Machine-learning estimates, not calculations

| Compound | Functional | Remark | Work of separation W$_{sep}$ [J m⁻²] |
|---|---|---|---|
| cubic AlAs(110)/tetragonal Ba$_{2}$CaWO$_{6}$(001) | ML-estimated r2SCAN+rVV10 | - | 1.3 |
| tetragonal RbAgO(101)/orthorhombic Ge$_{2}$ON$_{2}$(100) | ML-estimated r2SCAN+rVV10 | - | 1.5 |
| cubic LaPb$_{3}$(110)/α-Ga(111) | ML-estimated r2SCAN+rVV10 | - | 1.5 |
| Ti(0001)/Zr-terminated ZrB$_{2}$(0001) interface | ML-estimated r2SCAN+rVV10 | this method has passed no lab check, and failed one on pairs that react | 4.3 |
| tetragonal TaO$_{2}$(101)/orthorhombic OsP$_{2}$(010) | ML-estimated r2SCAN+rVV10 | this method failed a lab check: work of separation | 2.5 |
| cubic SrTl(110)/tetragonal Na$_{2}$HgO$_{2}$(110) | ML-estimated r2SCAN+rVV10 | this method failed a lab check: work of separation | 1 |
| hexagonal Ru(0001)/tetragonal Nb$_{4}$N$_{5}$(001) | ML-estimated r2SCAN+rVV10 | - | 2.9 |
| tetragonal TiSb$_{2}$(110)/orthorhombic Ag$_{2}$SO$_{4}$(111) | ML-estimated r2SCAN+rVV10 | this method failed a lab check: work of separation | 1.3 |
| orthorhombic CaTi$_{2}$O$_{4}$(010)/orthorhombic Mo$_{2}$C(010) | ML-estimated r2SCAN+rVV10 | - | 2.9 |
| hcp Er(10-11)/orthorhombic RbO(011) | ML-estimated r2SCAN+rVV10 | this method failed a lab check: work of separation | 0.6 |
| trigonal TiSe$_{2}$(0001)/rhombohedral PdCoO$_{2}$(01-12) | ML-estimated r2SCAN+rVV10 | - | 0.7 |
| Pm-3m PrHg(100) on C2/m Pt3Si(110) | ML-estimated r2SCAN+rVV10 | - | 3.6 |
| tetragonal MoO$_{2}$(101)/cubic KCl(110) | ML-estimated r2SCAN+rVV10 | this method failed a lab check: work of separation | 0.7 |
| La(001)/BaO(110) interface | ML-estimated r2SCAN+rVV10 | this method failed a lab check: a work of adhesion's change between two substrates | 1.4 |
| Pm-3m PdCu3(110) on F-43m BP(110) | ML-estimated r2SCAN+rVV10 | this method failed a lab check: work of separation | 2.5 |
| tetragonal MoSi$_{2}$(101)/tetragonal Hf$_{3}$Ge$_{2}$(110) | ML-estimated r2SCAN+rVV10 | - | 3.6 |
| cubic ZrRu(110)/orthorhombic BaAg$_{2}$(112) | ML-estimated r2SCAN+rVV10 | - | 2 |
| hexagonal Co(10-10)/cubic LaPt$_{2}$(111) | ML-estimated r2SCAN+rVV10 | - | 3.1 |
| rhombohedral Bi$_{4}$Se$_{3}$(0001)/wurtzite-derived Mg$_{2}$PN$_{3}$(100) | ML-estimated r2SCAN+rVV10 | this method failed a lab check: work of separation | 0.5 |
| cubic YPd$_{3}$(111)/cubic Na$_{2}$Se(111) | ML-estimated r2SCAN+rVV10 | this method failed a lab check: work of separation | 0.7 |
| cubic DyH$_{2}$(111)/hcp Os(0001) | ML-estimated r2SCAN+rVV10 | - | 3.3 |
| tetragonal MgF$_{2}$(110)/hexagonal AlN(11-20) | ML-estimated r2SCAN+rVV10 | - | 1.1 |
| cubic FeSi(100)/sodalite-type Ca$_{4}$Al$_{6}$O$_{13}$(100) | ML-estimated r2SCAN+rVV10 | - | 1.4 |
| Pm-3m ZrRh3(110) on Pm-3m BaMoO3(110) | ML-estimated r2SCAN+rVV10 | - | 2.5 |